Approximate values from a learned model

- amorphous SiO2/HfO2 with a mixed-oxide dipole layer (50% Ta, 50% W, 3.6×10¹⁴ cations/cm²): ML-r2SCAN (remark: a learned potential made the glass; this method failed a lab check; the HfO2 is largely crystalline) threshold voltage shift -0.23 V
- SiO2/HfO2 (amorphous, oxide dipole layer with Ge/Na = 50/50): ML-r2SCAN (remark: a learned potential made the glass; this method failed a lab check; the HfO2 is largely crystalline) threshold voltage shift -0.87 V
- SiO2/HfO2 (amorphous, oxide dipole layer with Ag/Sr = 75/25): ML-r2SCAN (remark: a learned potential made the glass; this method failed a lab check; the HfO2 is largely crystalline) threshold voltage shift -1.06 V
- amorphous SiO2/HfO2 with an oxide layer of 75% Pm and 25% Sr: ML-r2SCAN (remark: a learned potential made the glass; this method failed a lab check; the HfO2 is largely crystalline) threshold voltage shift -0.75 V
- amorphous SiO2/HfO2 with an oxide layer of 75% Ac and 25% P: ML-r2SCAN (remark: a learned potential made the glass; this method failed a lab check; the HfO2 is largely crystalline) threshold voltage shift -0.56 V
- amorphous SiO2/HfO2 with an oxide layer of 75% Lu and 25% Gd: ML-r2SCAN (remark: a learned potential made the glass; this method failed a lab check; the HfO2 is largely crystalline) threshold voltage shift -0.29 V
- amorphous SiO2/HfO2 with an oxide layer of 50% La and 50% Ta, at 10.9×10¹⁴ cations/cm²: ML-r2SCAN (remark: a learned potential made the glass; this method failed a lab check; the HfO2 is largely crystalline) threshold voltage shift -0.36 V
- amorphous SiO2/HfO2 with an oxide layer of 75% Pa and 25% Tl: ML-r2SCAN (remark: a learned potential made the glass; this method failed a lab check; the HfO2 is largely crystalline) threshold voltage shift -0.36 V
- SiO2/HfO2 (amorphous, oxide dipole layer with Pb/Y = 50/50): ML-r2SCAN (remark: a learned potential made the glass; this method failed a lab check; the HfO2 is largely crystalline) threshold voltage shift -0.69 V
- amorphous SiO2/HfO2 with an oxide layer of 75% Ge and 25% Nd: ML-r2SCAN (remark: a learned potential made the glass; this method failed a lab check; the HfO2 is largely crystalline) threshold voltage shift -0.20 V
- SiO2/HfO2 (amorphous, oxide dipole layer with Ca/Ac = 75/25): ML-r2SCAN (remark: a learned potential made the glass; this method failed a lab check; the HfO2 is largely crystalline) threshold voltage shift -0.83 V
- SiO2/HfO2 (amorphous, oxide dipole layer with W/Pr = 75/25): ML-r2SCAN (remark: a learned potential made the glass; this method failed a lab check; the HfO2 is largely crystalline) threshold voltage shift -0.31 V
- SiO2/HfO2 (amorphous, oxide dipole layer with B/Pa = 75/25): ML-r2SCAN (remark: a learned potential made the glass; this method failed a lab check; the HfO2 is largely crystalline) threshold voltage shift -0.22 V
- SiO2/HfO2 (amorphous, oxide dipole layer with In/W = 75/25): ML-r2SCAN (remark: a learned potential made the glass; this method failed a lab check; the HfO2 is largely crystalline) threshold voltage shift -0.17 V
- amorphous SiO2/HfO2 with an oxide layer of 75% Sr and 25% Pr: ML-r2SCAN (remark: a learned potential made the glass; this method failed a lab check; the HfO2 is largely crystalline) threshold voltage shift -1.05 V
- SiO2/HfO2 (amorphous, oxide dipole layer with Li/Ba = 75/25): ML-r2SCAN (remark: a learned potential made the glass; this method failed a lab check; the HfO2 is largely crystalline) threshold voltage shift -1.07 V
- SiO2/HfO2 (amorphous, oxide dipole layer with Li/In = 75/25): ML-r2SCAN (remark: a learned potential made the glass; this method failed a lab check; the HfO2 is largely crystalline) threshold voltage shift -0.76 V
- amorphous SiO2/HfO2 with an oxide layer of Ga, at 10.9×10¹⁴ cations/cm²: ML-r2SCAN (remark: a learned potential made the glass; this method failed a lab check; the HfO2 is largely crystalline) threshold voltage shift 0.13 V
- amorphous SiO2/HfO2 with a mixed-oxide dipole layer (50% Ba, 50% Ho, 10.9×10¹⁴ cations/cm²): ML-r2SCAN (remark: a learned potential made the glass; this method failed a lab check; the HfO2 is largely crystalline) threshold voltage shift -0.92 V
- SiO2/HfO2 (amorphous, oxide dipole layer with Mg/Rb = 75/25): ML-r2SCAN (remark: a learned potential made the glass; this method failed a lab check; the HfO2 is largely crystalline) threshold voltage shift -0.86 V
- SiO2/HfO2 (amorphous, oxide dipole layer with Ba/Pm = 75/25): ML-r2SCAN (remark: a learned potential made the glass; this method failed a lab check; the HfO2 is largely crystalline) threshold voltage shift -1.19 V
- SiO2/HfO2 (amorphous, oxide dipole layer with Sc/Sn = 75/25): ML-r2SCAN (remark: a learned potential made the glass; this method failed a lab check; the HfO2 is largely crystalline) threshold voltage shift -0.15 V
- SiO2/HfO2 (amorphous, oxide dipole layer with Be/Fe = 75/25): ML-r2SCAN (remark: a learned potential made the glass; this method failed a lab check; the HfO2 is largely crystalline) threshold voltage shift 0.03 V
- amorphous SiO2/HfO2 with an oxide layer of 75% Ge and 25% Rb: ML-r2SCAN (remark: a learned potential made the glass; this method failed a lab check; the HfO2 is largely crystalline) threshold voltage shift -0.70 V
- SiO2/HfO2 (amorphous, oxide dipole layer with Ag/Ge = 50/50): ML-r2SCAN (remark: a learned potential made the glass; this method failed a lab check; the HfO2 is largely crystalline) threshold voltage shift -0.71 V
- SiO2/HfO2 (amorphous, oxide dipole layer with Sm/Te = 50/50): ML-r2SCAN (remark: a learned potential made the glass; this method failed a lab check; the HfO2 is largely crystalline) threshold voltage shift -0.53 V
- SiO2/HfO2 (amorphous, dipole layer: Sn oxide): ML-r2SCAN (remark: a learned potential made the glass; this method failed a lab check; the HfO2 is largely crystalline) threshold voltage shift -0.02 V
- SiO2/HfO2 (amorphous, oxide dipole layer with Al/Gd = 75/25): ML-r2SCAN (remark: a learned potential made the glass; this method failed a lab check; the HfO2 is largely crystalline) threshold voltage shift -0.05 V
- amorphous SiO2/HfO2 with an oxide layer of 50% Dy and 50% Y: ML-r2SCAN (remark: a learned potential made the glass; this method failed a lab check; the HfO2 is largely crystalline) threshold voltage shift -0.39 V
- a-SiO2/PO_x/a-HfO2 (10.9×10¹⁴ P atoms/cm² in the interlayer): ML-r2SCAN (remark: a learned potential made the glass; this method failed a lab check; the HfO2 is largely crystalline) threshold voltage shift -0.48 V
- SiO2/HfO2 (amorphous, oxide dipole layer with Ge/Sm = 75/25): ML-r2SCAN (remark: a learned potential made the glass; this method failed a lab check; the HfO2 is largely crystalline) threshold voltage shift -0.17 V
- SiO2/HfO2 (amorphous, oxide dipole layer with V/Ba = 75/25): ML-r2SCAN (remark: a learned potential made the glass; this method failed a lab check; the HfO2 is largely crystalline) threshold voltage shift -0.59 V